{"formula": "AlTaOs2(110) surface", "sg": "Fm-3m", "xc": "ML-RPBE", "N adsorption energy (RPBE) [eV]": -1.1}
{"formula": "NiPdAs2(001) surface", "sg": "I4/mcm", "xc": "ML-RPBE", "RPBE-calculated adsorption energy E_ads for OOH [eV]": 3.9}
{"formula": "Co2Al2Ge(11-20) surface", "sg": "P-3m1", "xc": "ML-RPBE", "H adsorption energy (RPBE) [eV]": -0.4}
{"formula": "KAuO(111) surface", "sg": "I4/mmm", "xc": "an ML model of the study of adsorption in HSE06+D4 (starting from r2SCAN's structures)", "adsorption energy E_ads of OH calculated using HSE06 with the D4 dispersion correction [eV]": 0.8}
{"formula": "Mn3Cr2WO9(10-11) surface", "sg": "P6_3/mmc", "xc": "an ML model of the study of adsorption in HSE06+D4 (starting from r2SCAN's structures)", "H adsorption energy (HSE06+D4) [eV]": -0.5}
{"formula": "Ca3Ga2Se3(01-11) surface", "sg": "P3m1", "xc": "ML-RPBE", "H adsorption energy (RPBE) [eV]": 0.0}
{"formula": "BaNiHf2O6", "sg": "C2/c", "case": "(131) surface", "xc": "ML-RPBE", "O adsorption energy (RPBE) [eV]": 2.0}
{"formula": "Cs14Zr3FeSi10", "sg": "P-1", "case": "(001) surface", "xc": "an ML model of the study of adsorption in HSE06+D4 (starting from r2SCAN+rVV10's structures)", "S adsorption energy (HSE06+D4) [eV]": -2.1}
{"formula": "La4MnCuBi8(21-31) surface", "sg": "R3m", "xc": "ML-RPBE", "S adsorption energy (RPBE) [eV]": -1.2}
{"formula": "BaNiGe3(001) surface", "sg": "I4mm", "xc": "ML-RPBE", "H adsorption energy (RPBE) [eV]": -0.1}
{"formula": "CrC", "sg": "Pnma", "case": "(210) surface", "xc": "ML-RPBE", "O adsorption energy (RPBE) [eV]": -0.4}
{"formula": "Pd5In3", "sg": "P63/mcm", "case": "(11-22) surface", "xc": "ML-RPBE", "H adsorption energy (RPBE) [eV]": -0.3}
{"formula": "Sc2Mg13Si(001) surface", "sg": "P2_1/m", "xc": "an ML model of the study of adsorption in HSE06 (starting from r2SCAN's structures)", "OH adsorption energy (HSE06) [eV]": -1.5}
{"formula": "GeNi2", "sg": "Immm", "case": "(110) surface", "xc": "ML-RPBE", "RPBE-calculated adsorption energy E_ads for NH2 [eV]": 0.2}
{"formula": "NiPd3Ga(001) surface", "sg": "C2/m", "xc": "ML-RPBE", "RPBE-calculated adsorption energy E_ads for CH3 [eV]": 1.0}
{"formula": "Y6CTe2(102) surface", "sg": "P2_1/c", "xc": "ML-BEEF-vdW, on RPBE's structures", "BEEF-vdW hydrogen adsorption energy E_ads [eV]": -1.1}